Estimated by a model fitted to DFT

R-3m CdCN2(01-12) with a Pnma SrRuO3(010) overlayer
functional: ML-r2SCAN+rVV10
remark: this method failed a lab check: work of separation
work of separation (WoS): 1.37 J/m^2

P4/mbm RbAlF4(001) with a Cmc21 Si2N2O(110) overlayer
functional: ML-r2SCAN+rVV10
work of separation (WoS): 0.52 J/m^2

Fm-3m LaSb(100) on I4/mcm Cr5B3(112)
functional: ML-r2SCAN+rVV10
work of separation (WoS): 2.45 J/m^2

Pm-3m LaPd3(100) with a Fd-3m Ti2C(100) overlayer
functional: ML-r2SCAN+rVV10
work of separation (WoS): 4.09 J/m^2

P2/c ScTaO4(110) with a P2/c InTaO4(110) overlayer
functional: ML-r2SCAN+rVV10
work of separation (WoS): 2.97 J/m^2

Cmcm CaSO4(010) with a R-3m RbHoO2(0001) overlayer
functional: ML-r2SCAN+rVV10
work of separation (WoS): 0.21 J/m^2

Pmn21 AgCd2GaS4(100) on F-43m BeS(110)
functional: ML-r2SCAN+rVV10
work of separation (WoS): 0.35 J/m^2

R-3c InF3(10-14) with a Pm-3m ZrRh3(100) overlayer
functional: ML-r2SCAN+rVV10
remark: this method failed a lab check: work of separation
work of separation (WoS): 2.6 J/m^2

Pm-3m NiAl(110) with an I-43d Y2C3(100) overlayer
functional: ML-r2SCAN+rVV10
work of separation (WoS): 1.98 J/m^2

Pnma Ca2Ge(001) with a Fm-3m Al(110) overlayer
functional: ML-r2SCAN+rVV10
remark: this method failed a lab check: work of separation
work of separation (WoS): 1.48 J/m^2

Pm-3m LaMg(100) with a Fm-3m Co(100) overlayer
functional: ML-r2SCAN+rVV10
work of separation (WoS): 3.08 J/m^2

interface between TiAl(101) and CdF2(111)
functional: ML-r2SCAN+rVV10
remark: this method failed a lab check: a work of adhesion's change between two substrates
interfacial cleavage energy: 1.93 J/m^2

Fm-3m ThN(111) with a Pm-3m PdCu3(100) overlayer
functional: ML-r2SCAN+rVV10
work of separation (WoS): 3.69 J/m^2

Pnnm CuSe2(101) with a P4/mmm MnPd(001) overlayer
functional: ML-r2SCAN+rVV10
work of separation (WoS): 3.07 J/m^2

C2/m Zn2V2O7(110) with an I4/m Nb5Se4(100) overlayer
functional: ML-r2SCAN+rVV10
remark: this method failed a lab check: work of separation
work of separation (WoS): 0.76 J/m^2

P63mc CuI(10-10) with an Im-3m W(100) overlayer
functional: ML-r2SCAN+rVV10
remark: this method failed a lab check: work of separation
work of separation (WoS): 2.29 J/m^2

Pa-3 MgTe2(100) on R3m GeTe(11-20)
functional: ML-r2SCAN+rVV10
work of separation (WoS): 0.33 J/m^2

Im-3m W(110) on P42/nmc Nb4O5(101)
functional: ML-r2SCAN+rVV10
work of separation (WoS): 3.19 J/m^2

P63/mmc Ta2GaC(0001) with a P63/mcm Y5Si3(0001) overlayer
functional: ML-r2SCAN+rVV10
work of separation (WoS): 3.82 J/m^2

R-3m PdCoO2(0001) on P-3m1 La2O2S(01-11)
functional: ML-r2SCAN+rVV10
remark: this method failed a lab check: work of separation
work of separation (WoS): 2.05 J/m^2

Im-3m Na(110) on P4mm BaTiO3(110)
functional: ML-r2SCAN+rVV10
remark: this method failed a lab check: work of separation
work of separation (WoS): 1.01 J/m^2

P6/mmm ZrB2(10-11) with a Fd-3m LaRh2(111) overlayer
functional: ML-r2SCAN+rVV10
work of separation (WoS): 3.09 J/m^2

Cmcm TiSi2(001) with a Pm-3m ZrRu(110) overlayer
functional: ML-r2SCAN+rVV10
work of separation (WoS): 3.6 J/m^2

P4132 Ta3Al2C(100) on P63/mcm Nb5N6(10-10)
functional: ML-r2SCAN+rVV10
work of separation (WoS): 3.9 J/m^2